Machine-learning estimates, not calculations

According to estimated HSE06, the first-neighbour pair formed by one K atom in an interstitial position and one Ti atom in place of a host Zr atom in monoclinic ZrO2 (remark: shallow levels aren't counted) has a transition level for +1/0 relative to the VBM of 3.4 eV. At the ML-HSE06 level, the first-neighbour pair formed by Ni on the Ge sublattice and N substituting for Ge in diamond-cubic Ge (space group Fd-3m) (remark: shallow levels aren't counted) shows a +1/-1 thermodynamic level (from VBM) of 0.15 eV. At the ML-estimated HSE06 level, magnesium in place of one boron atom next to a vacant nitrogen site in cubic BN (remark: shallow levels aren't counted) shows a ε(0/-1) referenced to the valence band edge of 4.84 eV. According to estimated HSE06, the fluorine interstitial adjacent to the vanadium interstitial in monoclinic HfO2 (remark: shallow levels aren't counted) has a (3+/2+) thermodynamic transition level above the valence band edge of 0.39 eV. At the ML-HSE06 level, the Hf_Al substitutional defect paired with one In atom in place of a host Al atom at nearest-neighbour distance in wurtzite AlN (remark: shallow levels aren't counted) shows a 0/-1 level relative to the VBM of 5.14 eV. At the estimated HSE06 level, an extra Mn atom between lattice sites in the first coordination shell of the Cr_i defect in diamond (remark: shallow levels aren't counted) shows a transition level above valence band (+1/0) of 3.71 eV. According to estimated HSE06, substitutional B on the C sublattice paired with a N atom at an interstitial site in 4H-SiC (remark: shallow levels aren't counted) has a position of the -1/-2 level above the VBM of 2.86 eV. At the ML-HSE06 level, Be on Si's site next to Si on O's site in alpha-quartz SiO2 (space group P3221) (remark: shallow levels aren't counted) shows a transition level above valence band (+2/+1) of 2.59 eV. At the surrogate HSE06 level, a nearest-neighbor pair of an extra, interstitial O atom and a Cl atom occupying an O site in α-Al2O3 (remark: shallow levels aren't counted) shows a transition level above valence band (+3/+2) of 0.15 eV. At the surrogate HSE06 level, a nearest-neighbor pair of N substituting for O and Ca in place of one Ce atom in ceria (CeO2) (remark: shallow levels aren't counted) shows a ε(+2/+1) referenced to the valence band edge of 1.78 eV. At the estimated HSE06 level, a complex of the C_O substitutional defect and substitutional Sc on the Mg site at nearest-neighbour separation in periclase (MgO) (remark: shallow levels aren't counted) shows a transition level above valence band (0/-1) of 3.74 eV. At the surrogate HSE06 level, Ag on In's site next to La on In's site in InGaZnO4 (space group P2/m) (an ordered alloy) (remark: shallow levels aren't counted) shows an energy of the -1/-2 transition above the valence band top of 1.42 eV. At the estimated HSE06 level, F at a site normally held by O adjacent to the Cu_i defect in beta-Ga2O3 (remark: shallow levels aren't counted) shows a +2/0 level relative to the VBM of 3.56 eV. According to estimated HSE06, Cl on P's site next to Se on P's site in zinc-blende GaP (remark: shallow levels aren't counted) has a thermodynamic +2/+1 level above the valence band of 1.11 eV. At the surrogate HSE06 level, substitutional F on the O site directly beside substitutional C on the Ti site in rutile (TiO2) (remark: shallow levels aren't counted) shows a +2/+1 level relative to the VBM of 0.45 eV. According to ML-predicted HSE06, the Au_Si-N_i pair in diamond cubic Si (space group Fd-3m) (remark: shallow levels aren't counted) has a transition level for +1/0 relative to the VBM of 0.13 eV.